{"formula": "(101)-oriented MnPdS2 surface", "sg": "No. 131", "xc": "ML-r2SCAN meta-GGA", "work function Φ [eV]": 5.41}
{"formula": "(10-14)-oriented InLa3 surface", "sg": "No. 166", "xc": "ML-r²SCAN+rVV10", "specific surface energy [J m-2]": 0.94}
{"formula": "amorphous Si–Al–Y–O–N (26.5 at.% Si, 8.8 at.% Al, 1.5 at.% Y, 52.4 at.% O and 10.7 at.% N)", "xc": "ML-r2SCAN meta-GGA", "remark": "a learned potential made the glass", "energy of formation (E_form) [eV per atom]": -2.61}
{"formula": "BiCrSe2", "sg": "No. 11", "xc": "ML-r²SCAN+rVV10", "shear modulus G [GPa]": 19.6}
{"formula": "V3Pt on CdS(10-10)", "xc": "ML-r2SCAN meta-GGA", "interfacial energy γ [J m-2]": 0.90}
{"formula": "LiNa2BSb2", "sg": "I4/mmm", "case": "(001) surface, from the bulk band edges", "xc": "ML-HSE06 hybrid DFT", "ionisation energy [eV]": 3.37}
{"formula": "AgCu3I4", "sg": "No. 215", "xc": "ML-r²SCAN+rVV10", "valence-band hole effective mass [m0]": 0.94}
{"formula": "LaS(100)/Cu2CdSiTe4(110)", "xc": "ML-r²SCAN+rVV10", "remark": "this method failed a lab check", "ideal work of separation (W_sep) [J m-2]": 1.08}